| Formula | Space group | System | Method | Remark | Result |
|---|---|---|---|---|---|
| SrAl$_4$ | I4/mmm | Al–Sr antisite pair, charge: 0 | ML-r2SCAN | - | site-exchange energy for two neighboring atoms 3.8 eV |
| La$_3$NbN$_4$ | Pmn2$_1$ | - | ML-r2SCAN | - | predicted VBM–CBM gap 0.0 eV |
| amorphous Al$_2$O$_3$ with an Au$_3$Pd overlayer | - | - | ML-r2SCAN | a learned potential made the glass; this method failed a lab check | eWF 5.1 eV |
| Bi$_2$O$_3$ | R$\bar{3}$ | (01$\bar{1}$2) surface plane, from the bulk band edges | ML-HSE06 | - | ionization potential 5.4 eV |
| Mg$_{15}$Mn$_2$CoNiO$_{20}$ | Cm | - | ML-r2SCAN+U | - | conduction-band effective mass 15 m₀ |
| Si0.59375Ge0.3125Sn0.09375/Si0.78125Ge0.09375Sn0.125 on Si0.25Ge0.75(001) | - | - | ML-HSE06 with spin–orbit coupling | this method failed a lab check | conduction-band offset (Si$_{0.78125}$Ge$_{0.09375}$Sn$_{0.125}$ minus Si$_{0.59375}$Ge$_{0.3125}$Sn$_{0.09375}$) -0.1 eV |
| Ca$_3$Cu$_2$Zn$_2$As$_4$ | P$\bar{3}$m1 | Li-for-Zn substitution | ML-HSE06 | further charges may be stable | (0/−1) acceptor level above the valence band 0.0 eV |
| SiO(SeO$_3$) | P2$_1$2$_1$2$_1$ | - | ML-HSE06, on the structure from r2SCAN+rVV10 | - | HSE06 electronic dielectric constant 2.8 |
| Ga$_3$BO$_6$ | P$\bar{1}$ | (110) surface plane | ML-r2SCAN | - | ionization potential 7.3 eV |
| Pd$_{13}$Zn$_2$ | P$\bar{1}$ | - | ML-PBEsol | - | predicted VBM–CBM gap 0.0 eV |
| Ga$_{0.375}$In$_{0.625}$As/InAs heterojunction on a (110) In$_{0.75}$Al$_{0.25}$As substrate | - | - | ML-HSE06 with spin–orbit coupling | this method failed a lab check | conduction-band offset (InAs minus In$_{0.625}$Ga$_{0.375}$As) 0.0 eV |
| LiYGa$_6$Pt$_2$ | Cmme | - | ML-r2SCAN | - | shear modulus 49 GPa |
| Sr2ZrAl2Si2O11 | C2/c | - | ML-r2SCAN | - | conduction-band effective mass 2.1 m₀ |
| La3P2 | P4/mbm | (001) surface | ML-r2SCAN | - | electron work function 2.7 eV |
| amorphous Ta56Co44 oxide | - | - | ML-r2SCAN+rVV10 | a learned potential made the glass | Young modulus 94 GPa |
| Sr2Fe4Te3As6 | P63/mcm | - | ML-HSE06 | - | predicted VBM–CBM gap 0.0 eV |